# Values estimated by a neural network

ML-r²SCAN+rVV10 run on Sc10Hf2Ge3Se10S15 (Pmc2_1) finished: effective mass (holes) = 0.89 m0
ML-r²SCAN+rVV10 run on a-La0.6Sr0.4O1.19N0.08 (remark: a learned potential made the glass) finished: elastic modulus = 62 GPa